Predictions of a model fitted to DFT for materials that may not exist (not first-principles results).

According to ML-r2SCAN+rVV10 with HSE06 band edges, indium(110) on CaGa$_{4}$O$_{7}$(110) (remark: this method failed a lab check) has an n-SBH of 0.83 eV.
According to ML-r2SCAN with HSE06 band edges, platinum digermanide on top of gallium nitride (0001) (remark: this method failed a lab check) has an n-SBH of 1.23 eV.
According to ML-r²SCAN, NaNb6O15F (Amm2) has an electron effective mass of 0.77 m₀.
At the ML-r²SCAN level, BaMgMoO5 (P1) shows an electron effective mass of 4.0 m₀.
According to ML-r2SCAN and PBEsol, RbSc$_{2}$AuS$_{4}$ (Cmcm) has a static relative permittivity of 21.4.
According to ML-r2SCAN+rVV10, non-crystalline SiN (atomic ratio Si:N = 77:23, mass density 2.689 g cm⁻³) (remark: a learned potential made the glass) has a Young modulus of 154 GPa.
According to ML-HSE06, Fe$_\text{Mg}$ in Mg$_{6}$GeO$_{8}$ (Fm$\bar{3}$m) (remark: further charges may be stable) has an ε(-1/0) − E$_{v}$ of 5.59 eV.
At the ML-r²SCAN level, Ca2IrNiSr (I-4m2, #119) shows a compression modulus of 43.6 GPa.
According to ML-r2SCAN+rVV10 with HSE06 band edges, N$_\text{S}$ in MgCd$_{2}$Se$_{2}$S (Cmc2$_{1}$) (under the most favorable growth conditions for the defect) (remark: further charges may be stable) has a formation energy (E$_{F}$ = E$_{g}$/2) of 2.29 eV.
According to ML-r2SCAN+rVV10, the Sb$_{2}$TeSe$_{2}$ bilayer (remark: this method failed a lab check) has an interlayer separation energy of 0.311 J/m².
At the ML-r2SCAN+rVV10 level, a PdCoO$_{2}$(0001)/cubic zinc sulfide (111)B junction, coincidence cell 3 (remark: this method failed a lab check) shows a work of interfacial separation of 2.68 J/m².
According to ML-HSE06, Si$_\text{P}$ in B$_{4}$AsP$_{3}$ (P3m1) (remark: further charges may be stable) has an ε(0/+1) − E$_{v}$ of 0.01 eV.